Compound, Functional, Remark, Result
PdP2 in bilayer form, ML-r2SCAN+rVV10, this method failed a lab check, separation work 0.432 J/m²
amorphous Mg41Al30Si29 oxide, ML-HSE06 hybrid DFT, a learned potential made the glass, estimated band gap Eg including band-tail states 5.20 eV
HfSn/AlGaSb2(001) Schottky contact, ML-r2SCAN meta-GGA, -, interfacial energy γ 0.52 J/m²
NbPd3/ZnO(000-1) Schottky contact, ML-r2SCAN meta-GGA, -, interfacial energy γ 0.61 J/m²